Al₂B in C2/m by ML-r²SCAN → ħω_p 7.9 eV
C₂₀H₄₂S₂ in P-1, (1-10) facet by ML-r2SCAN+rVV10 → γ_surf 0.1 J m⁻²